Machine-learning estimates, not calculations

## anti-ThCr2Si2-type Gd2BiO2(101)/bct In(110) junction
estimated r2SCAN+rVV10 results
interfacial work of separation: 0.86 J m-2

## P6/mmm LaZn5(0001) on P63/mmc Co(0001)
estimated r2SCAN+rVV10 results
interfacial work of separation: 3.23 J m-2

## t-HfO2(100)/SiO2(110) (I-42d) junction
estimated r2SCAN+rVV10 results
interfacial work of separation: 2.67 J m-2

## trigonal BaSb2O6(11-20)/tetragonal RbN3(112) junction
estimated r2SCAN+rVV10 results
interfacial work of separation: 0.72 J m-2

## Fm-3m CoSi2(110) on Fm-3m Cu(100)
estimated r2SCAN+rVV10 results
interfacial work of separation: 3.29 J m-2

## body-centered cubic Na(100)/rhombohedral KTbS2(10-14) junction
estimated r2SCAN+rVV10 results
remark: this method failed a lab check: work of separation
interfacial work of separation: 0.64 J m-2

## bct In(110)/orthorhombic Na2PtO2(001) junction
estimated r2SCAN+rVV10 results
remark: this method failed a lab check: work of separation
interfacial work of separation: 0.55 J m-2

## body-centered cubic Ta(110)/orthorhombic SrZrO3(010) junction
estimated r2SCAN+rVV10 results
remark: this method failed a lab check: work of separation
interfacial work of separation: 1.95 J m-2

## Cu3Au-type HfIr3(100)/MoSi2-type OsAl2(001) junction
estimated r2SCAN+rVV10 results
remark: this method failed a lab check: work of separation
interfacial work of separation: 5.04 J m-2

## orthorhombic SrZrO3(010)/orthorhombic SrHfO3(010) junction
estimated r2SCAN+rVV10 results
interfacial work of separation: 3 J m-2

## cubic PtAl(100)/hexagonal MoC(11-20) junction
estimated r2SCAN+rVV10 results
interfacial work of separation: 3.13 J m-2

## cubic Nb3Al2C(100)/tetragonal Sr4P2O(001) junction
estimated r2SCAN+rVV10 results
remark: this method failed a lab check: work of separation
interfacial work of separation: 1.93 J m-2

## tetragonal TiH2(112)/D03 LaMg3(110) junction
estimated r2SCAN+rVV10 results
interfacial work of separation: 2.15 J m-2

## tetragonal Nb5Si3(110)/cubic MnS(100) junction
estimated r2SCAN+rVV10 results
remark: this method failed a lab check: work of separation
interfacial work of separation: 2.1 J m-2

## cubic TiW(110) [bcc (110)]/rhombohedral RbNdS2(10-14) junction
estimated r2SCAN+rVV10 results
remark: this method failed a lab check: work of separation
interfacial work of separation: 1.27 J m-2

## Fm-3m LaMg3(111) on P63mc GaN(10-10)
estimated r2SCAN+rVV10 results
remark: this method failed a lab check: work of separation
interfacial work of separation: 2.45 J m-2

## hexagonal Sr(10-11)/tetragonal NbRu(110) junction
estimated r2SCAN+rVV10 results
interfacial work of separation: 2.08 J m-2

## P42/nmc Nb4O5(100) on Pm-3m FeNi3(100)
estimated r2SCAN+rVV10 results
interfacial work of separation: 3.74 J m-2

## cubic SrMg(100)/tetragonal Sr2Nb5O9(001) junction
estimated r2SCAN+rVV10 results
interfacial work of separation: 2.4 J m-2

## P21/m Ir4Si5(10-1) on Fm-3m Rh(111)
estimated r2SCAN+rVV10 results
interfacial work of separation: 4.25 J m-2

## trigonal MgCl2(0001)/orthorhombic Ag2O3(010) junction
estimated r2SCAN+rVV10 results
interfacial work of separation: 0.31 J m-2

## I4/m Nb21S8(100) on Pm-3m CuAu3(110)
estimated r2SCAN+rVV10 results
interfacial work of separation: 2.88 J m-2

## I4/mcm CuAl2(101) on P4/mbm Nb3Si2(110)
estimated r2SCAN+rVV10 results
interfacial work of separation: 3.76 J m-2

## Pnma Ni2Si(100) on P63/mmc Sm(0001)
estimated r2SCAN+rVV10 results
interfacial work of separation: 3.43 J m-2